Calculated results with some random noise added

When B migration by the interstitial mechanism in ZrSiO4 (I41/amd) (zircon-type, charge +3) is calculated with approximate HSE06, the ΔEm ([0 0 1] direction) is 0.6 eV.
We ran approximate HSE06 on a C substitutional on O (CO) in monoclinic gallium oxide and found that its double acceptor level (-1/-2) above Ev is 4.48 eV.
We ran approximate HSE06 on a defect pair of a Mg substitutional on Zr and a N substitutional on O (MgZr–NO) in baddeleyite (zirconia) and found that its triple donor level (+3/+2) above Ev is 1.66 eV.
When a defect pair of a Be vacancy and interstitial H (V_Be–H_i) in alpha-beryllium oxide is calculated with approximate HSE06, the donor level (+1/0) above Ev is 1.11 eV.